| Formula | Method | Remark | Effective metal work function [eV] |
|---|---|---|---|
| crystalline ReAlN2 on amorphous HfO2 | ML-DFT-r2SCAN | a learned potential made the glass; this method failed a lab check | 4.16 |
| crystalline TaYN2 on amorphous HfO2 | ML-DFT-r2SCAN | a learned potential made the glass; this method failed a lab check | 3.66 |